Rough figures, taken from calculations and perturbed at random.

The short answer is that the approximate HSE06 metastable E(0/+) - E_VBM for the complex formed by substitutional Li on the Zn site and substitutional N on the O site in ZnO is about 0.83 eV.
Based on approximate r2SCAN, the metastable E(4-/3-) - E_VBM for the complex formed by substitutional Sr on the Hf site and substitutional Ta on the Hf site in ordered Hf₀.₅Zr₀.₅O₂ (Pc, compositionally ordered alloy) is estimated at about 4.3 eV.
If you need the metastable E(0/+) - E_VBM for B on Ga's site next to a vacancy of As in zinc-blende GaAs (F-43m) (remark: B_Ga–v_As can rearrange into a lower defect), approximate r2SCAN gives about 1.38 eV.
The metastable E(2-/-) - E_VBM obtained with approximate HSE06 for the complex formed by substitutional Mg on the Ti site and substitutional Na on the Sr site in antiferrodistortive SrTiO₃ (remark: sensitive to the host's soft mode; the perfect host can distort, which the reference lacks; the host may rearrange around Mg_Ti–Na_Sr(-1)) is about 1.34 eV.
